Estimated by a model fitted to DFT

| formula | space group | system | theory | remark | result |
|---|---|---|---|---|---|
| rutile GeO2 | - | N interstitial with charge +3 | estimated r2SCAN | - | kinetic barrier to long-range diffusion 1.27 eV |
| SiGe, ordered as zinc blende (the real alloy is random) | - | potassium atom occupying a germanium site paired with a Sb_Si substitution | ML-predicted HSE06 | - | defect-pair binding energy for K_Ge(0) + Sb_Si(+1) → K_Ge–Sb_Si(+1) 0.57 eV |
| zinc-blende GaAs | - | indium in place of one gallium atom paired with a C_i interstitial | ML-predicted HSE06 | shallow levels aren't counted | depth of the 0/-1 level below the CBM 0.25 eV |
| bulk 2H-WSe2 | - | substitutional Cu on the W sublattice next to substitutional Re on the W sublattice | ML-HSE06 | - | binding energy for E_F pinned at the conduction band's bottom 0.83 eV |
| cubic Y2O3 | Ia-3 | complex of C on the Y site and Hf substituting for Y | estimated HSE06 | - | association energy for C_Y(-3) + Hf_Y(+1) → C_Y–Hf_Y(-2) 1.36 eV |
| zinc-blende ZnTe | - | Ti in interstitial configuration with charge +3 | estimated r2SCAN | - | long-range migration barrier 1.43 eV |
| 4H-SiC | - | one Al atom in place of a host Si atom with the Ni_C substitutional defect as its nearest neighbour | estimated HSE06 | - | binding energy (attraction positive) for Al_Si(-1) + Ni_C(-1) → Al_Si–Ni_C(-2) -0.41 eV |
| bulk 2H-WS2 | - | F on S's site next to Fe on W's site | estimated HSE06 | - | Fermi-level-dependent binding energy at the valence band's top 0.26 eV |
| HfSiO4 | I41/amd | Ni interstitial beside a Fe atom at an interstitial site | surrogate HSE06 | shallow levels aren't counted | transition level above valence band (-2/-4) 7.23 eV |
| Hf0.5Zr0.5O2 in hafnia's polar orthorhombic form, with Hf and Zr in alternate (001) planes | - | Mg on Hf's site next to Na on Hf's site | estimated HSE06 | - | binding energy evaluated at the host's own trapped hole's level 1.01 eV |
| β-Ga2O3 | - | Ge_Ga-Ga_i complex | ML-predicted HSE06 | - | binding energy (positive if they attract) (Fermi level at the conduction band's bottom) 0.22 eV |
| zinc-blende InP | - | Si_In-Cl_i pair | ML-estimated HSE06 | shallow levels aren't counted | transition level above valence band (+2/0) 0.54 eV |
| polar orthorhombic HfO2 | - | F_O-Lu_Hf complex | estimated HSE06 | shallow levels aren't counted | transition level below conduction band (0/-2) 0.46 eV |
| quartz (SiO2) | P3221 | S_O-Sc_Si pair | ML-HSE06 | - | binding energy (positive if they attract) (S_O(0) + Sc_Si(-1) → S_O–Sc_Si(-1)) 0.35 eV |
| wurtzite AlN | - | nearest-neighbor pair of Si in place of one Al atom and substitutional As on the N sublattice | ML-HSE06 | - | pair binding energy (As_N(+2) + Si_Al(+1) → As_N–Si_Al(+3)) -0.85 eV |
| SnO | - | +1 state of the I_O–V_O complex, tetragonal | ML-r2SCAN | - | energy barrier for diffusion (excluding formation) 2.2 eV |
| rutile TiO2 | P42/mnm | extra H atom between lattice sites directly beside a single C atom replacing O | ML-predicted HSE06 | shallow levels aren't counted | E_C − ε(+7/+5) 1.4 eV |
| ZrO2 | P21/c | Au(i)^+1, monoclinic | ML-r2SCAN | - | kinetic barrier to long-range diffusion 2.34 eV |
| zinc-blende BAs | - | scandium in place of one boron atom beside an Al_B substitution | ML-HSE06 | - | binding energy (Fermi level at the conduction band's bottom) -0.08 eV |
| orthorhombic Si2N2O | - | N_O-Li_i complex | ML-predicted HSE06 | shallow levels aren't counted | +1/0 charge-state transition energy above the VBM 0.97 eV |
| wurtzite GaN | P63mc | F_N-N_i pair | ML-estimated HSE06 | - | charge-neutral pair binding energy 2.71 eV |
| cubic BN | - | S atom occupying a N site beside Ga substituting for B | ML-estimated HSE06 | - | binding energy associated with Ga_B(-1) + S_N(+1) + e⁻ → Ga_B–S_N(-1) 1.3 eV |
| hexagonal La2O3 | - | C at a site normally held by La and substitutional S on the O site on neighbouring sites | ML-estimated HSE06 | shallow levels aren't counted | transition level above valence band (+7/+5) 0.95 eV |
| silicon | - | copper atom at an interstitial site next to an iron interstitial | ML-predicted HSE06 | shallow levels aren't counted | transition level above valence band (+2/+1) 0.29 eV |
| α-Al2O3 | - | O-site Se with an adjacent O vacancy in charge state 0 | surrogate r2SCAN | - | migration barrier 4.96 eV |
| zinc-blende GaP | F-43m | Mn at an interstitial site adjacent to a single Ti atom replacing Ga | estimated HSE06 | - | binding energy for all-neutral constituents 0.67 eV |
| wurtzite ZnO | P63mc | C on Zn's site next to Zn on O's site | ML-estimated HSE06 | - | binding energy at E_F = the conduction band's bottom 3.15 eV |
| diamond-cubic Ge | Fd-3m | Zn replacing a Ge atom next to a C_i interstitial | ML-estimated HSE06 | - | binding energy of the complex formed via Zn_Ge(-2) + C_i(+1) + h⁺ → Zn_Ge–C_i(0) 1.38 eV |
| CaF2 | Fm-3m | substitutional Ga on the Ca sublattice paired with Hf on the Ca site | ML-HSE06 | - | binding energy (positive if they attract) (between neutral defects) 2.11 eV |
| wurtzite BeO | P63mc | Cu_i-Li_i complex | estimated HSE06 | shallow levels aren't counted | 0/-1 level relative to the VBM 8.53 eV |
| tetragonal SrTiO3 | - | F atom occupying an O site next to Ge at a Sr site | ML-predicted HSE06 | shallow levels aren't counted | energy of the +3/+1 transition above the valence band top 2.26 eV |
| Ag | - | Pd_Ag-V_Ag pair, fcc | ML-r2SCAN | - | hopping barrier for long-range diffusion 0.74 eV |